Estimates for ideal, clean interfaces

compound & theory & remark & work of separation (WoS) [J/m²] \\
\hline
Cs2S (101)/TaVO5 (100) junction & ML-predicted r2SCAN+rVV10 & - & 0.68 \\
TiSi (210)/hexagonal Co (10-10) junction & ML-predicted r2SCAN+rVV10 & - & 3.73 \\
Mo5Ge3 (100)/SrO (100) junction & ML-predicted r2SCAN+rVV10 & this method failed a lab check: work of separation & 1.69 \\
YB2 (10-10)/LaScO3 (100) junction & ML-predicted r2SCAN+rVV10 & this method failed a lab check: work of separation & 2.35 \\
Pnnm CuSe2(010) on F-43m CdS(110) & ML-predicted r2SCAN+rVV10 & this method failed a lab check: work of separation & 0.31 \\
InGaO3 (0001)/RbDyO2 (0001) junction & ML-predicted r2SCAN+rVV10 & - & 1.52 \\
trigonal La2O3 (0001)/KN3 (100) junction & ML-predicted r2SCAN+rVV10 & - & 0.68 \\
CaZrO3 (100)/La2TiO5 (001) junction & ML-predicted r2SCAN+rVV10 & - & 1.69 \\